Machine-learning estimates, not calculations

ML-DFT-HSE06 predicts that the Si_O-Li_i complex in α-quartz silicon(IV) oxide (space group P3221) has a binding energy (positive if they attract) (Fermi level at mid-gap) of 0.53 eV.

surrogate DFT-HSE06 gives the Se_Te-Ta_Zn complex in cubic zinc telluride (space group F-43m) (remark: shallow levels aren't counted) a transition level above valence band (+1/0) of 1.67 eV.